ML-HSE06 gives the (101) surface of SrP2 (P21/c) (from the bulk band edges) an ionisation energy of 3.7 eV.
ML-r²SCAN predicts that the (11-22) surface of KSc3O5 (P-6m2) (from the bulk band edges) has an ionisation energy of 4.9 eV.
ML-r²SCAN predicts that the (100) surface of Cd2Ge7O16 (P-4b2) (from the bulk band edges) has an ionisation energy of 8.3 eV.
ML-HSE06 predicts that the RhIrSb2Se2 (110) surface (#4) (from the bulk band edges) has an ionisation energy of 5.3 eV.
ML-r²SCAN predicts that the (001) surface of La2S2(S2) (#12) (from the bulk band edges) has an ionisation energy of 5.4 eV.
ML-HSE06 predicts that the (011) surface of Mg2SiSe4 (Pnma) (from the bulk band edges) has an ionisation energy of 6.6 eV.
ML-r²SCAN gives the BaSr(GeO3)2 (0001) surface (#150) (from the bulk band edges) an ionisation energy of 4.7 eV.
ML-HSE06 gives the NiC2O4 (001) surface (#53) (from the bulk band edges) an ionisation energy of 8.5 eV.
ML-r2SCAN+rVV10 gives the CuMgCdInSe4 (102) surface (#82) (from the bulk band edges) an ionisation energy of 5.4 eV.
ML-HSE06 predicts that the U(PO4)F (100) surface (#1) (from the bulk band edges) has an ionisation energy of 7.8 eV.
ML-HSE06 gives the TiNb3O6 (0001) surface (#148) (from the bulk band edges) an ionisation energy of 4.3 eV.
ML-HSE06 predicts that the Ba4Al2Si2O11 (20-1) surface (#5) (from the bulk band edges) has an ionisation energy of 5.9 eV.
ML-r²SCAN predicts that the Sr2CaSO6 (112) surface (#15) (from the bulk band edges) has an ionisation energy of 5.9 eV.
ML-HSE06 gives the (110) surface of K2MoTeO7 (Ama2) (from the bulk band edges) an ionisation energy of 7.3 eV.
ML-r2SCAN+rVV10 gives the AgCdInS3 (010) surface (#8) (from the bulk band edges) an ionisation energy of 5.6 eV.
ML-HSE06 gives the Ba5Ac2Ta2Cl2O12 (001) surface (#2) (from the bulk band edges) an ionisation energy of 4.7 eV.
ML-HSE06 gives the (100) surface of C7H12Cl2O (P-1) (from the bulk band edges) an ionisation energy of 6.6 eV.
ML-HSE06 gives the (10-1) surface of Cu2O(MoO4) (C2/m) (from the bulk band edges) an ionisation energy of 8.0 eV.
ML-HSE06 predicts that the Na5TaS4Br2 (111) surface (#38) (from the bulk band edges) has an ionisation energy of 5.9 eV.
ML-r2SCAN+rVV10 predicts that the MgSb2Te4 (0001) surface (#166) (from the bulk band edges) has an ionisation energy of 4.8 eV.
ML-HSE06 predicts that the Ca2SbCl (001) surface (#64) (from the bulk band edges) has an ionisation energy of 3.6 eV.
ML-HSE06 predicts that the (100) surface of CaBi2Ta2O9 (Cmc21) (from the bulk band edges) has an ionisation energy of 8.5 eV.
ML-HSE06 gives the MgO (100) surface (#216) (from the bulk band edges) an ionisation energy of 6.4 eV.
ML-r2SCAN+rVV10 gives the K2MgGeO4 (010) surface (#29) (from the bulk band edges) an ionisation energy of 4.4 eV.